Estimates from a network trained on simulations for known or invented materials (not first-principles results)

With ML-DFT (r2SCAN), we obtain for the (213) VFe4Rh surface (space group P4/mmm) a surface energy of 2.6 J/m2.
Calculations on the (0001) surface of Mo2I (space group P-3m1) with ML-r2SCAN+rVV10 yield a surface energy of 0.2 J/m2.
With ML-DFT-PBEsol, we obtain for the (111) Fe2WAl surface (space group Fm-3m) a surface energy of 3.1 J/m2.
Calculations on the (20-1) La2PdGe2 surface (space group C2/m) with ML-DFT (r2SCAN) yield a surface energy of 0.7 J/m2.
Calculations on the (101) MnNi3Ge3As surface (space group Pm) with ML-DFT (r2SCAN) yield a surface energy of 1.2 J/m2.
Calculations on the (310) Ti4VAl10Ge5 surface (space group I4/m) with ML-DFT (r2SCAN) yield a surface energy of 1.4 J/m2.
With ML-r2SCAN+rVV10, we obtain for the (100) UPa2Pb2I2Cl10 surface (space group P-1) a surface energy of 0.2 J/m2.
Calculations on the (015) surface of PdAgMg (space group Imm2) with ML-DFT (r2SCAN) yield a surface energy of 1.2 J/m2.